Machine-learning estimates

hedenbergite (CaFeSi2O6) by ML-r2SCAN -> vibrational free energy at 600 K -9 meV per atom
monoclinic Sr3ZnSi2Ge2O2 in P2/m, no. 10 by ML-r2SCAN -> ρ_0 × λ 87 ×10⁻¹⁶ Ω m²
α-GaGeTe (0001) covered by orthorhombic Ca3SiO (110) by ML-r²SCAN+rVV10 -> interfacial dipole shift -1.18 eV
monoclinic Mg2CrSbO6 in P21/c, no. 14 by ML-r²SCAN+U and HSE06 -> I_IR of the strongest band 1070 km/mol
monoclinic AlPd2Ge2 in C2/m, no. 12 by ML-r2SCAN -> solar absorptance of an opaque sample 38.8 %
orthorhombic Na2MnF5 in Cmcm, no. 63 by ML-r²SCAN+U+rVV10 -> electron effective mass for density of states calculations 16.2 m_0
Bi3Ti4S8 in C2/m by ML-r2SCAN -> minimum principal-axis bare plasma energy ħω_p,min 2.00 eV
hexagonal La7Al13Ga12GeIr3Au2 in P-6m2, no. 187 by ML-r2SCAN -> density of states at the Fermi energy 0.284 per eV per atom
triclinic Ba2Ga2Cu2Se3S3 in P-1, no. 2 by ML-r²SCAN+rVV10 shifted to the HSE06 gap -> refractive index n (λ → ∞) 2.47
Fr3Co2Cl8 in R-3m by ML-r²SCAN+U+rVV10 -> lowest plasma frequency ω_p 0.26 eV
monoclinic CsCu2Br5 in P21/c, no. 14 by ML-r²SCAN+U -> largest spin magnetic moment in an atom-centered sphere 0.62 μ_B
Ca5MgTe6 in C2/m, Se on Te's site, in the growth that favours it most by ML-r²SCAN+rVV10 with HSE06 band edges (remark: further charges may be stable) -> formation energy at the VBM for charge state +2 1.23 eV